Surrogate-model predictions

With estimated r²SCAN+rVV10, we obtain for P63/mmc Sr(10-11) on Cmcm TaB(001) an interface separation energy of 1.94 J/m2.

Calculations on the Ca(110)/MgB₄(100) interface with estimated r²SCAN+rVV10 (remark: this method failed a lab check: work of separation) yield an interface separation energy of 1.95 J/m2.

With estimated r²SCAN+rVV10, we obtain for I4/mmm Y2BiO2(101) on I4/m Hf5Te4(100) an interface separation energy of 1.17 J/m2.

With estimated r²SCAN+rVV10, we obtain for Fd-3m Lu2Sn2O7(110) on F-43m SiC(110) an interface separation energy of 1.72 J/m2.

Calculations on the Sr(0001)/tetragonal MoO₂(101) interface with estimated r²SCAN+rVV10 yield an interface separation energy of 2.66 J/m2.

Calculations on the MgB₄(001)/InPS₄(100) interface with estimated r²SCAN+rVV10 yield an interface separation energy of 1.75 J/m2.

With estimated r²SCAN+rVV10, we obtain for the Zr₃AlN(001)/AgAlS₂(101) interface (remark: this method failed a lab check: work of separation) an interface separation energy of 2.17 J/m2.

With estimated r²SCAN+rVV10, we obtain for the PrHg(100)/PtSe₂(0001) interface an interface separation energy of 2.41 J/m2.

Calculations on the PdS₂(001)/BiInO₃(100) interface with estimated r²SCAN+rVV10 yield an interface separation energy of 0.4 J/m2.

Calculations on F-43m GaAs(110) on P4/nmm BiOCl(001) with estimated r²SCAN+rVV10 yield an interface separation energy of 0.25 J/m2.

Calculations on the TiC(100)/Ni₃Se₂(10-11) interface with estimated r²SCAN+rVV10 yield an interface separation energy of 1.41 J/m2.

Calculations on TiAl(101)/PtSi(011) with estimated r²SCAN+rVV10 (remark: this method has passed no lab check, and failed one on pairs that react) yield a work of interfacial separation per unit area of 2.93 J/m2.

Calculations on the Pt₂Si(101)/Ag(110) interface with estimated r²SCAN+rVV10 yield an interface separation energy of 2.14 J/m2.

Calculations on the Ge₂Sb₂Te₅(0001)/K₂Te(111) interface with estimated r²SCAN+rVV10 yield an interface separation energy of 0.21 J/m2.

With estimated r²SCAN+rVV10, we obtain for the IrGe₄(0001)/Cu₂MgSiSe₄(110) interface (remark: this method failed a lab check: work of separation) an interface separation energy of 0.83 J/m2.

Calculations on the PtAl(110)/InAs(110) interface with estimated r²SCAN+rVV10 (remark: this method failed a lab check: work of separation) yield an interface separation energy of 1.68 J/m2.